Rough figures, taken from calculations and perturbed at random.

Based on approximate HSE06 with spin–orbit coupling, the hole barrier from the first layer into the second for the GaSb/HgxCd1−xSe (x = 0.1875) interface on Hg0.1875Cd0.8125Se(110) is estimated at about 1.34 eV.
Approximate HSE06 with spin–orbit coupling hole barrier from the first layer into the second for the InxGa1−xSb (x = 0.4375)/InxAl1−xSb (x = 0.0625) interface on In0.3125Al0.6875Sb(001): 0.31 eV.
Turning to Al0.5Ga0.5As/In0.0625Al0.9375P on GaAs(001), the approximate HSE06 with spin–orbit coupling hole barrier from the first layer into the second amounts to 0.6 eV.
When GaAs0.375P0.625/Al0.3125Ga0.6875As0.1875P0.8125 on GaP(001) is treated with approximate HSE06 with spin–orbit coupling, the hole barrier from the first layer into the second is about 0.37 eV.
Next is the In0.3125Ga0.6875P0.125Sb0.875/InAs interface on InAs(001), where approximate HSE06 with spin–orbit coupling puts the hole barrier from the first layer into the second at 0.37 eV.
Next is the In0.375Al0.375Ga0.25As/GaAs1−xSbx (x = 0.375) interface on GaAs0.9375Sb0.0625(001), where approximate HSE06 with spin–orbit coupling puts the hole barrier from the first layer into the second at -0.5 eV.
[approximate dielectric-dependent hybrid with spin–orbit coupling] The hole barrier from the first layer into the second for the PbHfxSn1−xO3 (x = 0.25)/KNbO3 interface on PbHf0.25Sn0.75O3(001) is 0.2 eV.
For the GaAs1−xSbx (x = 0.1875)/ZnxCd1−xS (x = 0.5625) interface on Ge(110), the hole barrier from the first layer into the second expected from approximate HSE06 with spin–orbit coupling is 1.69 eV.
For the InxAl1−xAs (x = 0.5)/Al0.5Ga0.5As0.5Sb0.5 interface on InP(001), the hole barrier from the first layer into the second expected from approximate HSE06 with spin–orbit coupling is about -0.50 eV.
System: the Si1−xGex (x = 0.5)/Si1−xSnx (x = 0.125) interface on Si0.125Ge0.875(001); functional: approximate HSE06 with spin–orbit coupling; hole barrier from the first layer into the second: 0.2 eV.
Result for the In0.6875Ga0.3125As0.5Sb0.5/InxAl1−xSb (x = 0.1875) interface on In0.1875Al0.8125Sb(001), approximate HSE06 with spin–orbit coupling level, hole barrier from the first layer into the second: 0.3 eV.
The short answer is that the approximate HSE06 with spin–orbit coupling hole barrier from the first layer into the second for In0.25Al0.75P/Al0.3125Ga0.6875P on Al0.9375Ga0.0625P(001) is -0.2 eV.
With the approximate dielectric-dependent hybrid with spin–orbit coupling functional, the hole barrier from the first layer into the second for PbZrO3/SrSnO3 on PrScO3(001) works out to 1.48 eV.
The value we adopt for the approximate dielectric-dependent hybrid with spin–orbit coupling hole barrier from the first layer into the second of YAl0.25Lu0.75O3/LaGa0.5Sc0.5O3 on SrTiO3(001) is 0.4 eV.
